Estimated by a model fitted to DFT

Co2AlSi2(11-20)/PdS(110) interface
functional: ML-estimated r2SCAN+rVV10
remark: this method failed a lab check: work of separation
work of separation (WoS): 1.65 J/m^2

Cmcm ScSi(111) on P-3m1 TiTe2(0001)
functional: ML-estimated r2SCAN+rVV10
work of separation (WoS): 0.84 J/m^2

P213 PtAl(100) on Pnnm CrB4(101)
functional: ML-estimated r2SCAN+rVV10
work of separation (WoS): 2.71 J/m^2

P63/mmc Na3Sb(0001) on Fm-3m PbTe(100)
functional: ML-estimated r2SCAN+rVV10
work of separation (WoS): 0.51 J/m^2

Ir2P(110)/RuS2(100) interface
functional: ML-estimated r2SCAN+rVV10
remark: this method failed a lab check: work of separation
work of separation (WoS): 2.25 J/m^2

V3Sb(110)/SrCl2(110) interface
functional: ML-estimated r2SCAN+rVV10
remark: this method failed a lab check: work of separation
work of separation (WoS): 1.15 J/m^2

SnO2-terminated cubic perovskite-type BaSnO3(001) with a Ru(0001) overlayer
functional: ML-estimated r2SCAN+rVV10
remark: this method failed a lab check: a work of adhesion's change between two substrates
interfacial cleavage energy: 2.05 J/m^2

BaAg2(011)/NaO(10-10) interface
functional: ML-estimated r2SCAN+rVV10
remark: this method failed a lab check: work of separation
work of separation (WoS): 1.22 J/m^2

HfTe2(0001)/CaCl2(100) interface
functional: ML-estimated r2SCAN+rVV10
remark: this method failed a lab check: work of separation
work of separation (WoS): 0.15 J/m^2

Bi2Ru2O7(100)/cubic TaN(100) interface
functional: ML-estimated r2SCAN+rVV10
work of separation (WoS): 2.67 J/m^2

P-4m2 InGaAs2(001) [zincblende (100)] on I41/amd Mg2NF(001)
functional: ML-estimated r2SCAN+rVV10
work of separation (WoS): 1.01 J/m^2

Mo5Si3(110)/CsAu(110) interface
functional: ML-estimated r2SCAN+rVV10
remark: this method failed a lab check: work of separation
work of separation (WoS): 1.35 J/m^2

P6/mmm NdGa2(10-12) on Cmcm HfSi2(010)
functional: ML-estimated r2SCAN+rVV10
work of separation (WoS): 2.66 J/m^2

N-terminated TaN(11−21) (ε-TaN type) with a Nb(110) overlayer
functional: ML-estimated r2SCAN+rVV10
remark: this method has passed no lab check, and failed one on pairs that react
interfacial cleavage energy: 3.98 J/m^2

MoN(11-20)/Ag2SO4(001) interface
functional: ML-estimated r2SCAN+rVV10
remark: this method failed a lab check: work of separation
work of separation (WoS): 1.87 J/m^2

NiAl(110)/TaAs2(20-1) interface
functional: ML-estimated r2SCAN+rVV10
work of separation (WoS): 2.25 J/m^2

Pm-3m ScPd3(100) on I4/mcm Ta2B(001)
functional: ML-estimated r2SCAN+rVV10
work of separation (WoS): 4.84 J/m^2

Pa(110)/Nb2C(100) interface
functional: ML-estimated r2SCAN+rVV10
work of separation (WoS): 4.57 J/m^2

ThRh3(100)/TiRe(100) interface
functional: ML-estimated r2SCAN+rVV10
work of separation (WoS): 5.93 J/m^2

Ta(110)/GaS(0001) interface
functional: ML-estimated r2SCAN+rVV10
remark: this method failed a lab check: work of separation
work of separation (WoS): 2.04 J/m^2

P63/mmc MnSb(10-11) on R-3m SrNiF6(11-20)
functional: ML-estimated r2SCAN+rVV10
remark: this method failed a lab check: work of separation
work of separation (WoS): 2.52 J/m^2

TbTe(100)/VN(100) interface
functional: ML-estimated r2SCAN+rVV10
work of separation (WoS): 1.07 J/m^2

MnIr(110)/Ti3AlC2(0001) interface
functional: ML-estimated r2SCAN+rVV10
work of separation (WoS): 4.93 J/m^2

SnSe2(0001)/TlBiTe2(0001) interface
functional: ML-estimated r2SCAN+rVV10
work of separation (WoS): 0.3 J/m^2